Within ML-RPBE, a tetragonal Mn2Pt9Ga3(001) slab in I4/mmm is found to have an adsorption energy of CO by RPBE of -0.9 eV.